C2/m arsenic telluride (201) with a R-3m cesium oxide (0001) overlayer by ML-r²SCAN+rVV10 (remark: this method failed a lab check) => work of separation 0.4 J/m²